Neither calculated nor measured, every value below is a machine-learned model's estimate of what the named method would find. Some random noise has been added.

Method: estimated r2SCAN+rVV10; property: relaxed film-substrate work of separation; structure: a film of CuZn(110) on TaSi2(11-21) (C40 type) with nitrogen impurities at 9.6e14 cm⁻² at the interface (remark: this method has passed no lab check, and failed one on pairs that react); value: 1.0 J m⁻².
For the W(110)/SiO2(0001) (quartz structure) interface after the addition of sulfur at a coverage of 0.55 ML (remark: this method failed a lab check: a work of adhesion's change between two substrates), the estimated r2SCAN+rVV10 film-substrate work of separation (including relaxation, with the impurity remaining on the surface where it is more stable) is 0.42 J m⁻².
Within the estimated r2SCAN+rVV10 approximation, the interfacial work of separation for Ag(111) on OsO2(101) (rutile type) with 5.1 nitrogen atoms per square nanometre trapped beneath the film (remark: this method has passed no lab check, and failed one on pairs that react) takes the value 1.25 J m⁻².
For RuAl(110) bonded to YB2(10-11) (aluminium diboride type) with phosphorus at 0.81 monolayer coverage in between (remark: this method has passed no lab check, and failed one on pairs that react), the work of separation at the estimated r2SCAN+rVV10 level of theory is about 2.7 J m⁻².
The estimated r2SCAN+rVV10 value of the relaxed separation work (lower of the values for leaving the impurity on the film or on the substrate) for Ir(111) deposited over 5.5e14 atoms/cm² of nitrogen on TiN(110) (rock salt type) (remark: this method has passed no lab check, and failed one on pairs that react) is 2.5 J m⁻².
Note on a film of Cu(111) on WO3(010) (monoclinic tungsten trioxide type) with 9.0e14 fluorine atoms per square centimetre at the interface (remark: not checked against measurements): interfacial work of separation with estimated r2SCAN meta-GGA is 0.6 J m⁻².
Property: relaxed separation energy per unit area; system: the Ag(001)/WO2(111) (tugarinovite type) interface with 4.6 hydrogen atoms per square nanometre (remark: not checked against measurements); estimated r2SCAN meta-GGA value: 0.69 J m⁻².
[estimated r2SCAN meta-GGA] The relaxed adhesion energy (work per area to split the interface, minimized over which surface keeps the impurity) for Os(0001) deposited over chlorine at 0.79 monolayer coverage on Ta2C(01-12) (anti-CdI2 type) (remark: not checked against measurements) is 0.2 J m⁻².
System: an overlayer of Au(111) on Ti-terminated TiB2(0001) (aluminium diboride type) with 0.43 ML of fluorine at the buried interface (remark: not checked against measurements); functional: estimated r2SCAN meta-GGA; relaxed adhesion energy (work per area to split the interface, minimized over which surface keeps the impurity): 1.5 J m⁻².
The estimated r2SCAN+rVV10 number for the work of separation (relaxed separated slabs minus the joined interface, per unit area, with the impurity on its preferred side) of the W(110)/WSi2(110) (molybdenum disilicide type) interface with 8.5 atoms of zirconium per square nanometre (remark: this method has passed no lab check, and failed one on pairs that react) is 3.8 J m⁻².
